ML-r2SCAN+rVV10 gives monolayer ZrS2 on ZrSiS a work per unit area to rigidly separate the interface of 0.27 J/m^2.
ML-r2SCAN+rVV10 predicts that 1L-antimonene contacted by Pd(111) has a work per unit area to rigidly separate the interface of 2.09 J/m^2.
ML-r2SCAN+rVV10 gives 1L-MoSi2N4 contacted by Al(110) a work per unit area to rigidly separate the interface of 0.28 J/m^2.
ML-r2SCAN+rVV10 predicts that 1L-MoSi2N4 contacted by Ni(111) has a work per unit area to rigidly separate the interface of 0.52 J/m^2.
ML-r2SCAN+rVV10 gives 1L-PtS2 contacted by Y(0001) a work per unit area to rigidly separate the interface of 4.60 J/m^2.
ML-r2SCAN+rVV10 gives 1L-α-In2Se3 (octahedral In down) contacted by HfTe2 a work per unit area to rigidly separate the interface of 0.29 J/m^2.
ML-r2SCAN+rVV10 predicts that 1L-α-In2Se3 (tetrahedral In down) contacted by Ru(10-11) has a work per unit area to rigidly separate the interface of 4.20 J/m^2.
ML-r2SCAN+rVV10 predicts that monolayer Bi2Te3 on Nb(110) has a work per unit area to rigidly separate the interface of 3.55 J/m^2.
ML-r2SCAN+rVV10 gives 1L-PdSe2 contacted by NbC(100) a work per unit area to rigidly separate the interface of 1.24 J/m^2.
ML-r2SCAN+rVV10 predicts that 1L-ZrSe2 contacted by Tl(0001) has a work per unit area to rigidly separate the interface of 0.62 J/m^2.
ML-r2SCAN+rVV10 gives 1L-WSe2 contacted by Ru(11-20) a work per unit area to rigidly separate the interface of 1.42 J/m^2.
ML-r2SCAN+rVV10 gives 1L-SnO contacted by NbS2 a work per unit area to rigidly separate the interface of 0.30 J/m^2.
ML-r2SCAN+rVV10 gives monolayer HfSe2 on Pt(111) a work per unit area to rigidly separate the interface of 1.07 J/m^2.
ML-r2SCAN+rVV10 predicts that 1L-MoS2 contacted by Nb(110) has a work per unit area to rigidly separate the interface of 2.29 J/m^2.
ML-r2SCAN+rVV10 gives monolayer α-In2Se3 (octahedral In down) on Ru(11-20) a work per unit area to rigidly separate the interface of 4.66 J/m^2.
ML-r2SCAN+rVV10 predicts that 1L-Sb2Te3 contacted by MoSi2(110) has a work per unit area to rigidly separate the interface of 1.23 J/m^2.
ML-r2SCAN+rVV10 predicts that 1L-ZrS2 contacted by HfTe2 has a work per unit area to rigidly separate the interface of 0.23 J/m^2.
ML-r2SCAN+rVV10 gives monolayer h-BN on AuIn2(111) a work per unit area to rigidly separate the interface of 0.28 J/m^2.
ML-r2SCAN+rVV10 predicts that monolayer HfSe2 on VN(100) has a work per unit area to rigidly separate the interface of 0.64 J/m^2.
ML-r2SCAN+rVV10 predicts that monolayer Bi2Se3 on Sn(100) has a work per unit area to rigidly separate the interface of 0.40 J/m^2.
ML-r2SCAN+rVV10 predicts that 1L-SnS2 contacted by Re(0001) has a work per unit area to rigidly separate the interface of 6.51 J/m^2.
ML-r2SCAN+rVV10 predicts that 1L-ZrS3 contacted by NiSi2(111) has a work per unit area to rigidly separate the interface of 0.37 J/m^2.
ML-r2SCAN+rVV10 predicts that 1L-α-In2Se3 (octahedral In down) contacted by Al(100) has a work per unit area to rigidly separate the interface of 4.03 J/m^2.
ML-r2SCAN+rVV10 gives monolayer MoTe2 on VSe2 a work per unit area to rigidly separate the interface of 0.34 J/m^2.